To the reader: each result here is what a machine-learned model estimates the named functional would give, not a calculation or measurement. Some random noise has been added.

Note that the ML-predicted r2SCAN+rVV10 interfacial work of separation for Cu(111)/TeO2(101) (paratellurite structure) with O at a coverage of 0.75 ML between film and substrate (remark: this method failed a lab check: a work of adhesion's change between two substrates) is 0.4 J/m2.
Applied to the Sc(0001)/B-ended aluminium diboride-type ZrB2(0001) interface after the addition of N at a coverage of 1/4 ML (remark: this method has passed no lab check, and failed one on pairs that react), ML-predicted r2SCAN+rVV10 gives the work of adhesion (energy per area to part the interface into relaxed surfaces, leaving the impurity where the energy is lower) as 6.7 J/m².
For a film of Ru(0001) on corundum-type In2O3(0001) with 1.3e15 Al atoms per square centimetre at the interface (remark: this method failed a lab check: a work of adhesion's change between two substrates), ML-predicted r2SCAN+rVV10 gives the relaxed separation work as about 2.9 J/m².
Based on ML-predicted r2SCAN+rVV10, the separation energy per unit area (after relaxation, impurity kept on the side that minimizes the energy) for Ag(111) deposited over 10.5 O atoms per square nanometre on Ti-ended Mn5Si3-type Ti5Si3(0001) (remark: this method has passed no lab check, and failed one on pairs that react) is estimated at 0.92 J/m2.
With exchange and correlation described by ML-predicted r2SCAN, the relaxed interfacial work of separation for the Cu(001)/rock salt-type TaN(001) boundary decorated with Mn at 2.1 atoms per nm² (remark: not checked against measurements) is 2.8 J/m2.
The ML-predicted r2SCAN relaxed separation energy per unit area for the Cu(111)/Sr-ended cubic perovskite-type SrMoO3(001) stack with an amount of C equivalent to 2/3 ML between the layers (remark: not checked against measurements) is about 1.16 J/m2.
